Surrogate-model predictions

Task: estimate the estimated r2SCAN+rVV10 result for Pm-3m FeRh(100) on Pm-3m CoGa(110).
Answer: work of separation W_sep 4 J/m2

Task: estimate the estimated r2SCAN+rVV10 result for P6/mmm LaGa₂ (0001) on top of R3̄m RbHoSe₂ (0001) (remark: this method failed a lab check: work of separation).
Answer: work of separation W_sep 0.65 J/m2

Q: What does estimated r2SCAN+rVV10 give for the Cd (0001)/Ti-terminated Ti₂GaC (0001) interface (remark: this method has passed no lab check, and failed one on pairs that react)?
A: The work of separation W_sep is 3.12 J/m2.

Q: What does estimated r2SCAN+rVV10 give for Im-3m Nb(110) on F-43m BeS(111)B (remark: this method failed a lab check: work of separation)?
A: The work of separation W_sep is 1.65 J/m2.

Task: estimate the estimated r2SCAN+rVV10 result for Pm3̄m MgAu (110) on top of R3̄m MgCN₂ (011̄2) (remark: this method failed a lab check: work of separation).
Answer: work of separation W_sep 0.54 J/m2

Q: What does estimated r2SCAN+rVV10 give for R-3c Ga2O3(10-11) on C2/c LiTa3O8(010)?
A: The work of separation W_sep is 1.79 J/m2.

Q: What does estimated r2SCAN+rVV10 give for P6₃/mmc Ti (101̄0) on top of Immm Rb₂PtS₂ (001) (remark: this method failed a lab check: work of separation)?
A: The work of separation W_sep is 0.56 J/m2.

Q: What does estimated r2SCAN+rVV10 give for P6/mmm HfB₂ (101̄1) on top of P4₂/mnm MgH₂ (110) (remark: this method failed a lab check: work of separation)?
A: The work of separation W_sep is 1.63 J/m2.

Q: What does estimated r2SCAN+rVV10 give for F4̄3m ZnTe (110) on top of R3̄c LaAlO₃ (112̄0)?
A: The work of separation W_sep is 0.7 J/m2.

Task: estimate the estimated r2SCAN+rVV10 result for C2/m TaAs2(10-1) on Fm-3m Na2O(111) (remark: this method failed a lab check: work of separation).
Answer: work of separation W_sep 0.44 J/m2

Q: What does estimated r2SCAN+rVV10 give for Pa3̄ PtAs₂ (100) on top of P4₂/mnm GeO₂ (110)?
A: The work of separation W_sep is 1.1 J/m2.

Task: estimate the estimated r2SCAN+rVV10 result for Fm3̄m NbC (100) on top of P4₂/mnm MgSb₂O₆ (100) (remark: this method failed a lab check: work of separation).
Answer: work of separation W_sep 1.92 J/m2

Task: estimate the estimated r2SCAN+rVV10 result for Fm3̄m Au (110) on top of F4̄3m GaAs (110) (remark: this method failed a lab check: work of separation).
Answer: work of separation W_sep 1.35 J/m2

Task: estimate the estimated r2SCAN+rVV10 result for Pnnm CuSe2(010) on F-43m CdS(110) (remark: this method failed a lab check: work of separation).
Answer: work of separation W_sep 0.31 J/m2

Q: What does estimated r2SCAN+rVV10 give for Fm3̄m ThSe (100) on top of Pm3̄m YbIn (100)?
A: The work of separation W_sep is 1.29 J/m2.

Task: estimate the estimated r2SCAN+rVV10 result for P4/mmm CoPt (001) on top of Pm3̄m TbHg (111).
Answer: work of separation W_sep 3.89 J/m2